# Estimates from a network trained on simulations for materials that may not exist (not simulated directly)

ML-r²SCAN gives the TaB2/GaSb(100) interface a specific interface energy γi of 1.41 J/m2.
ML-r²SCAN predicts that Ag3Sb on Si(001) has a specific interface energy γi of 0.74 J/m2.
ML-r²SCAN predicts that ZrH on AlN(10-10) has a specific interface energy γi of 1.41 J/m2.
ML-r²SCAN gives the ErAs/ZnS(001) interface a specific interface energy γi of -0.37 J/m2.
ML-r²SCAN predicts that the Cu3Se2/InAlAs2(001) interface has a specific interface energy γi of 0.27 J/m2.
ML-r²SCAN predicts that the Ti5Sn3/GaN(000-1) interface has a specific interface energy γi of -0.13 J/m2.
ML-r²SCAN predicts that the Sr/AlGaN2(000-1) interface has a specific interface energy γi of 0.56 J/m2.
ML-r²SCAN gives the ZrNi2Si2/H-terminated diamond(110) interface a specific interface energy γi of 1.08 J/m2.